# A fitted model's guesses (not calculations)

vanadium disulfide–ML h-BN interface
functional: ML-r2SCAN+rVV10
unrelaxed work of separation: 0.3 J/m²

AlAsO$_{3}$ (aluminium arsenite) (No. 5)
functional: ML-DFT (r2SCAN)
hole mass: 3.2 m_e

cobalt titanium oxide Co$_{3}$TiO$_{6}$ (No. 1)
functional: ML-r2SCAN+U
mean electron effective mass: 4 electron masses

SbOF (antimony(III) oxide fluoride) (No. 62)
functional: ML-DFT (r2SCAN)
hole mass: 1.7 m_e